largely disordered CrZr/amorphous hafnium oxide, with 7 O/nm² at the interface by ML-r2SCAN (remark: a learned potential made the glass) => unrelaxed work of separation 3.40 J/m²